ML estimates (not first-principles results).

When Mg2Na14O9 in P2_1/c is calculated with ML-HSE06 with spin-orbit coupling where it matters, over all directions, the average electron effective mass is 0.4 m_e.
When amorphous C77Nb16Ti7 oxide is calculated with ML-r2SCAN+rVV10 (remark: a learned potential made the glass), the tensile modulus is 44 GPa.
When Ag (001)/HfSi (210) (FeB structure) is calculated with ML-r2SCAN+rVV10 (remark: this method failed a lab check), the interfacial work of separation is 2.1 J/m2.
We ran ML-r2SCAN+rVV10 on K2ScGaBr6 in R3 and found that its average electron effective mass is 4 m_e.
We ran ML-r2SCAN+U on CoFeMgAs2O9 in P2_1/c (at 300 K) and found that its lattice thermal conductivity κ_l in the absence of isotopic disorder is 6 W/m-K.
When Nb3Mo on amorphous HfO2 is calculated with ML-r2SCAN (remark: a learned potential made the glass), the W_sep (unrelaxed) is 3.0 J/m2.
When Ru3Cu7Ca2 in P2/m is calculated with ML-r2SCAN, the compression modulus is 126 GPa.
When the NaSbO3/BaTiO3 interface grown on NdScO3(001) is calculated with an ML model of a dielectric-dependent hybrid+SOC (remark: this method failed a lab check), the conduction-band edge of BaTiO3 above that of NaSbO3 is 1.2 eV.
When Ga on Al's site in GaAl3Sb4 in P-43m is calculated with ML-DD-RSH-CAM (remark: further charges may be stable), the donor level (1+/0) above E_v is 0.0 eV.
When ZrNi2Si2 on AlSb(110) is calculated with ML-r2SCAN, the interfacial energy is 1.1 J/m2.
We ran ML-r2SCAN on GaCoTi2 in P4/mmm and found that its predicted band-gap energy is 0.0 eV.
When BeCdSiS4 in I-4 is calculated with ML-r2SCAN+rVV10, the heat of formation is -0.9 eV/atom.
When a Cl atom occupying a S lattice site (ClS) in IrSiS in P2_1/c is calculated with ML-r2SCAN with HSE06 band edges (remark: further charges may be stable), the donor level (1+/0) above E_v is 1.5 eV.
We ran an ML model of a dielectric-dependent hybrid+SOC on the BaTiO3/CaZrO3 interface grown on LSAT(001) (remark: this method failed a lab check) and found that its conduction-band edge of CaZrO3 above that of BaTiO3 is 2.3 eV.
We ran ML-HSE06 on a (010)-oriented surface of RbSbS2 in P2_1/c (from the bulk band edges) and found that its ionization potential (IP) is 4.9 eV.
We ran ML-HSE06+SOC on the GaAs/Al0.4375In0.5625As interface grown on GaAs(001) (remark: this method failed a lab check) and found that its conduction-band edge of In0.5625Al0.4375As above that of GaAs is 0.0 eV.
We ran ML-r2SCAN on Ta2ScB6 in P6/mmm and found that its plasma energy is 6.7 eV.
We ran ML-r2SCAN+rVV10 with HSE06 band edges on P63/mmc NiAs(10-11) on R-3c Al2O3(0001) (remark: this method failed a lab check) and found that its Φ_Bn is 4.9 eV.
We ran ML-HSE06 on Mg2Sn2SbP3 in C2 and found that its predicted band-gap energy is 1.5 eV.
We ran ML-PBEsol on In3Nb6NO12 in P2_1 and found that its ρ(300 K) is 61 μΩ-cm.
When a S-on-Zn antisite (SZn) in Zn8TeS7 in F-43m is calculated with ML-HSE06 (remark: further charges may be stable), the donor level (1+/0) above E_v is 0.3 eV.
When the (10-1) surface of Li2Zr5Os3Ge3Al2Sn3 in C2 is calculated with ML-r2SCAN, the surface energy σ is 1.7 J/m2.
When a (31-1)-oriented surface of Co5Ga2 in C2/m is calculated with ML-r2SCAN, the surface energy σ is 1.8 J/m2.
When a (10-11)-oriented surface of Os4FeHo in P3 is calculated with ML-r2SCAN, the surface energy σ is 2.6 J/m2.
We ran ML-PBEsol on Mo2N in P-31m and found that its ρ(300 K) is 43 μΩ-cm.
When hexagonal NbN (10-10) on B6As (10-11) is calculated with ML-r2SCAN+rVV10 (remark: this method failed a lab check), the interfacial work of separation is 1.9 J/m2.
We ran ML-r2SCAN on CdNaGeAs2 in P-1 and found that its high-frequency dielectric constant ε_∞ (r2SCAN) is 10.
We ran ML-r2SCAN+U and HSE06 on LiAsO2 in P2_1/c and found that its ε_inf is 3.2.
When amorphous Ta51Mo34Sb15 oxide is calculated with ML-r2SCAN+rVV10 (remark: a learned potential made the glass), the per-atom formation energy is -2.6 eV/atom.
When Pb2AsO6Gd in Pc is calculated with ML-r2SCAN+rVV10, the predicted band-gap energy is 3.3 eV.
When a-As26Se52Te22 is calculated with ML-r2SCAN (remark: a learned potential made the glass), the low-frequency dielectric constant is 16.
When LiW3O9F in Cc is calculated with ML-HSE06, the ε_inf is 4.2.